Machine-learned estimates follow: all values approximate what the named method would give, and none is a calculation or measurement. Some random noise has been added.

Going by ML-estimated r2SCAN, the work of separation (relaxed, with the impurity staying on whichever surface gives the lower energy) for Cu(001) bonded to rock salt-type TiN(001) with 1.0e15 atoms/cm² of Cr in between (remark: not checked against measurements) should be 2.27 J/m2.
For the Pb(001)/RhSi(110) (FeSi structure) interface with 1.0e15 Mg atoms per square centimetre (remark: not checked against measurements), ML-estimated r2SCAN gives the relaxed work of separation as 1.1 J/m².
Here the relaxed separation energy per unit area for Ag(111) on Hf-ended aluminium diboride-type HfB2(0001) with C at a coverage of 0.89 ML where the two meet (remark: not checked against measurements) is given by ML-estimated r2SCAN as 1.2 J/m2.
In the case of the Co(0001)/LiF(001) (rock salt structure) stack with Zr impurities at 1.1e15 cm⁻² between the layers (remark: this method failed a lab check: a work of adhesion's change between two substrates), the relaxed separation work (lower of the values for leaving the impurity on the film or on the substrate) from ML-estimated r2SCAN+rVV10 is about 0.7 J/m2.
ML-estimated r2SCAN | a film of Sn(100) on TaC(001) (rock salt structure) with a sheet density of 1.0e15 P atoms per cm² at the interface (remark: not checked against measurements) | work of separation (relaxed, with the impurity staying on whichever surface gives the lower energy) | about 0.46 J/m²
For K(110) on rock salt-type TaN(110) with 8.2e14 S atoms per square centimetre trapped beneath the film (remark: this method has passed no lab check, and failed one on pairs that react), ML-estimated r2SCAN+rVV10 gives the work of separation (relaxed separated slabs minus the joined interface, per unit area, with the impurity on its preferred side) as about 2.10 J/m².
With exchange and correlation described by ML-estimated r2SCAN, the interfacial work of separation for HfO2(001) (baddeleyite structure) coated with Ni(111), with B impurities at 1.0e15 cm⁻² at the boundary (remark: not checked against measurements) is about 1.9 J/m².
The ML-estimated r2SCAN+rVV10 functional places the work of separation for Ag(111) on MoSi2(001) (molybdenum disilicide structure) with 7.6e14 atoms/cm² of O trapped beneath the film (remark: this method has passed no lab check, and failed one on pairs that react) at 0.50 J/m2.
ML-estimated r2SCAN puts the interfacial work of separation (both surfaces relaxed, impurity retained by the one that binds it more strongly) for δ-MoN-type MoN(10-10) coated with Os(0001), with Mg at a coverage of 0.20 ML at the boundary (remark: not checked against measurements) at 0.86 J/m2.
The ML-estimated r2SCAN value of the relaxed work of adhesion for the Au(111)/SrO-ended cubic perovskite-type SrTiO3(001) junction incorporating O at a dose of 9.9e14 cm^-2 (remark: not checked against measurements) is 0.9 J/m².
As for an overlayer of Al(001) on Mo2C(110) (ζ-Fe2N structure) with Si at 1/3 monolayer coverage at the buried interface (remark: not checked against measurements), the work of separation with ML-estimated r2SCAN comes out at 2.29 J/m².
